Machine-learning estimates, not calculations

Formula & Functional & Remark & Result \\
\hline
Ru(0001)/C40-structured NbSi$_{2}$(0001) & estimated r2SCAN+rVV10 & this method has passed no lab check, and failed one on pairs that react & work of interfacial separation per unit area 4.84 J/m2 \\
Nb$_{4}$N$_{5}$(100) covered by Re(0001) & estimated r2SCAN+rVV10 & - & interface separation energy 2.97 J/m2 \\
FePt(100) covered by Hf$_{3}$Te$_{2}$(001) & estimated r2SCAN+rVV10 & - & interface separation energy 1.44 J/m2 \\
Pb$_{2}$O$_{3}$(10-1) covered by SiS$_{2}$(010) & estimated r2SCAN+rVV10 & - & interface separation energy 0.26 J/m2 \\
InTe(111) covered by Nb$_{3}$Ge(100) & estimated r2SCAN+rVV10 & - & interface separation energy 2.49 J/m2 \\
hexagonal MoS$_{2}$(0001) covered by KLaO$_{2}$(0001) & estimated r2SCAN+rVV10 & - & interface separation energy 0.29 J/m2 \\
MgAu(110) covered by ScSb(100) & estimated r2SCAN+rVV10 & - & interface separation energy 1.19 J/m2 \\
Pm-3m TmMg(100) on C2/c SrGeO3(11-1) & estimated r2SCAN+rVV10 & this method failed a lab check: work of separation & interface separation energy 1.95 J/m2 \\